Output of a DFT surrogate for materials that may not exist

- amorphous yttrium germanium aluminum oxide (Ge/(Y+Ge+Al) = 0.4, Al/(Y+Ge+Al) = 0.15): ML-DFT (r2SCAN) (remark: a learned potential made the glass) predicted E_gap (incl. tail states) 4.0 eV
- thallium(0001) deposited on lanthanum scandate (001): ML-r²SCAN+rVV10 (remark: this method failed a lab check) W_sep 0.6 J/m²
- CaSc2(P2O7)2 (P-1, triclinic): ML-r²SCAN+U and HSE06 static k value 9
- SrCrN2 (P4/nmm, tetragonal): ML-DFT (r2SCAN) shear modulus of elasticity 59 GPa
- BiNi5Te2 (I4/mmm, tetragonal): ML-DFT (PBEsol) intrinsic resistivity at 300 K 34 μΩ cm
- chalcopyrite magnesium germanium arsenide (001) on top of hexagonal InGaO3(10-12): ML-r²SCAN+rVV10 with HSE06 band edges VBO (MgGeAs2 − InGaO3) 3.1 eV
- AcMg3Sb3 (R-3, rhombohedral): ML-DFT (r2SCAN) Tr(κL)/3 of the isotopically pure material at room temperature (BTE, r2SCAN functional) 3.2 W/(m·K)
- Rb2P3 (Fddd, orthorhombic): ML-r²SCAN and r²SCAN+rVV10 static k value 7
- CaF2 (P42/mnm), Ag on Ca's site, in the growth that favours it most: ML-r²SCAN with HSE06 band edges (remark: further charges may be stable) E_form (EF at midgap) 0.1 eV
- LiRa2Fe2N3 (C2/c): ML-r²SCAN and HSE06 static k value 17
- CaSi(BO3)2 (R-3, rhombohedral), Li replacing Ca (Li_Ca): ML-hybrid DFT (HSE06) (remark: further charges may be stable) transition level ε(−/0) measured from the VBM 0.9 eV
- 1L WSSe (Se side down) supported on aluminum(111): ML-r²SCAN+rVV10 unrelaxed work of adhesion 0.4 J/m²
- RbBaSbSe4 (F-43m): ML-r²SCAN+rVV10 hole effective mass 0.9 m_0
- L12-ordered CuAu3(111)/B3 aluminum antimonide (100) interface, lattice match 2: ML-r²SCAN+rVV10 with HSE06 band edges (remark: this method failed a lab check) ΦBn 1.1 eV
- TlCu2Br3 (Cmcm, orthorhombic): ML-r²SCAN+rVV10 electron effective mass m* 0.5 m_0
- Ho2GeF2 (R-3m, rhombohedral): ML-r²SCAN+D4 shear modulus of elasticity 39 GPa